# Properties predicted by machine learning for possibly hypothetical materials

We ran ML-r2SCAN on K2Se2O7 [P-1] (remark: without LO-TO splitting) and found that its highest Γ-point phonon frequency is 961 cm^-1.

When Zn3P2 (zinc phosphide) [Ia-3] is calculated with ML-r2SCAN (remark: without LO-TO splitting), the highest Γ-point phonon frequency is 336 cm^-1.

When CaSO4 (calcium sulfate) [R3m] is calculated with ML-r2SCAN (remark: without LO-TO splitting), the highest Γ-point phonon frequency is 1197 cm^-1.

When Sr2CrN3 [P-1] is calculated with ML-r2SCAN (remark: without LO-TO splitting), the highest Γ-point phonon frequency is 885 cm^-1.

We ran ML-r2SCAN on CaIr3In2 [Pm-3m] (remark: without LO-TO splitting) and found that its highest Γ-point phonon frequency is 231 cm^-1.

We ran ML-r2SCAN on KNa11Al4F24 [P1] (remark: without LO-TO splitting) and found that its highest Γ-point phonon frequency is 657 cm^-1.

When Tl2SnF4 [P2_1/m] is calculated with ML-r2SCAN (remark: without LO-TO splitting), the highest Γ-point phonon frequency is 417 cm^-1.

When MnPS3 (manganese phosphorus trisulfide) [P-31m] is calculated with ML-r2SCAN+rVV10 (remark: without LO-TO splitting), the highest Γ-point phonon frequency is 586 cm^-1.